P-3m1 NiTe2(0001) on F-43m YNiBi(110) | ML-r2SCAN+rVV10 with HSE06 band edges (remark: this method failed a lab check) | Schottky barrier Φ_p 0.0 eV